Formula	Space group	Functional	Debye temperature ΘD based on the mean phonon frequency ⟨ω⟩ [K]
HfPdSi2	P4/nmm, No. 129	ML-r2SCAN	399
RbCeSe2	R-3m	ML-r2SCAN+rVV10	206
NiGaCrO4	Imma	ML-r2SCAN+U	761
BaCdGa4F16	I4/m	ML-r2SCAN	552
KEu2CuS6	P-1	ML-r2SCAN+rVV10	340
HgSe3Si	C2/m, No. 12	ML-r2SCAN+rVV10	322
NiIn2F8	C2/m	ML-r2SCAN	530
FGeSr	R-3m, No. 166	ML-r2SCAN	331